1. Zr8N5 (space group C2/m): ML-r²SCAN predicted band gap 0.0 eV
2. monoclinic Cr2 Ga1 Na1 O8 (space group C2/m, no. 12): ML-r²SCAN mean electron mass 3 m_e